Properties predicted by machine learning for materials that may not exist

Q: What does ML-DFT (r2SCAN) give for amorphous Sr39Si32Mg29 oxynitride with 21% N (remark: a learned potential made the glass)?
A: The predicted energy gap including band tails is 2.72 eV.

Q: What does ML-r2SCAN+rVV10 give for P63/mmc Zr3Al3C5(0001) on R-3m Ba2NF(10-14) (remark: this method failed a lab check)?
A: The interface separation energy is 1.62 J m-2.

Q: What does an ML model of a learned potential give for amorphous Se27As14S59?
A: The density is 2.90 g/cm³.

Task: estimate the ML-DFT (r2SCAN) result for the (112) surface of Sc₂ZrSeO₈ (Cmmm, no. 65) (from the bulk band edges).
Answer: VBM depth below vacuum 7.05 eV

Task: estimate the ML-HSE06 + SOC result for the Ga₀.₁₂₅In₀.₈₇₅P/Ga₀.₈₁₂₅In₀.₁₈₇₅Sb interface, strained to GaSb (001) (remark: this method failed a lab check).
Answer: conduction-band edge of In₀.₁₈₇₅Ga₀.₈₁₂₅Sb above that of In₀.₈₇₅Ga₀.₁₂₅P 0.39 eV

Q: What does ML-r2SCAN with hybrid band edges give for a-Si₀.₈B₀.₂O₁.₃₈N₀.₃₅ deposited on GaN (remark: a learned potential made the glass; this method failed a lab check)?
A: The conduction-band edge of Si₀.₈B₀.₂O₁.₃₈N₀.₃₅ above that of GaN is 3.84 eV.

Q: What does ML-DFT (r2SCAN) give for the (21-1) surface of Th3GeO8 (P2/c)?
A: The VBM depth below vacuum is 6.40 eV.

Task: estimate the ML-r2SCAN+rVV10 with HSE06 band edges result for I41/amd YSi2(103) on P4/nmm BaHfN2(001) (remark: this method failed a lab check).
Answer: n-type Schottky barrier 1.11 eV

Q: What does ML-r2SCAN+rVV10 give for Ga₃₈As₃₃ (P31m, no. 157)?
A: The bulk modulus B is 72 GPa.

Q: What does ML-DFT (r2SCAN) give for Pt₃Ga₃Si₄ (Im3̄m, no. 229)?
A: The plasma frequency ω_p is 3.62 eV.

Q: What does ML-r2SCAN with HSE06 band edges give for GaN(101̄0) with a Gd₃Si₅ overlayer (remark: this method failed a lab check; 4f levels left out)?
A: The n-type Schottky barrier is 0.74 eV.

Q: What does ML-r2SCAN+D3 give for a-Sb₀.₃₆Se₀.₃₂Te₀.₂₇Ge₀.₀₅ (remark: a learned potential made the glass)?
A: The predicted E_gap (excl. tail states) is 1.24 eV.

Task: estimate the ML-r2SCAN+U and HSE06 result for CaLa2MoO6 (P21/c).
Answer: low-frequency dielectric constant 24.6

Task: estimate the ML-r2SCAN with HSE06 band edges result for Ga₂AsP(110) with a ZrNi₃ overlayer (remark: this method failed a lab check).
Answer: n-type Schottky barrier 0.96 eV

Task: estimate the ML-HSE06 + SOC result for the Ga₀.₈₇₅Al₀.₁₂₅As/AlP interface, strained to InP (110) (remark: this method failed a lab check).
Answer: conduction-band edge of AlP above that of Al₀.₁₂₅Ga₀.₈₇₅As 0.17 eV

Task: estimate the ML-DFT (r2SCAN) result for Sr2Ti2P2ThF2 (I4/mmm).
Answer: orientation-averaged linear expansion coefficient α(300 K) 11.5 ppm/K

Task: estimate the ML-DFT (r2SCAN) result for the a-ZrO₂/crystalline Pt₃HfN₄ interface (remark: a learned potential made the glass; this method failed a lab check).
Answer: eWF 4.37 eV

Task: estimate the ML-r2SCAN with HSE06 band edges result for a H interstitial in Ga₂GeO₅ (Cmcm, no. 63) (at the chemical potential limit most favorable to the defect) (remark: further charges may be stable).
Answer: formation energy for E_F in the middle of the band gap -0.02 eV

Task: estimate the ML-hybrid DFT (HSE06) result for LiNb₃O₈ (Ia3̄, no. 206).
Answer: predicted band gap E_g 4.09 eV

Task: estimate the ML-HSE06+D3 result for Cs2LiAgTe2 (Pccm).
Answer: ΔH_f -0.99 eV/atom

Q: What does ML-DFT (r2SCAN) give for KPbBP₂O₈ (Cc, no. 9)?
A: The hole effective mass is 5.2 m₀.

Task: estimate the ML-DFT (r2SCAN) result for U₄NiAu₁₂ (Im3̄m, no. 229).
Answer: shear modulus 30.6 GPa

Task: estimate the ML-r2SCAN+U on a learned potential's paths result for migration of the Sr vacancy in Sr₄Mn₃O₁₀ (Cmce, no. 64) (ion charge: 2, path: the easiest).
Answer: migration barrier 1.95 eV

Task: estimate the ML-DFT (r2SCAN) result for the (113) surface of Na2SrSn (Pmmn).
Answer: γ_surf 0.46 J m-2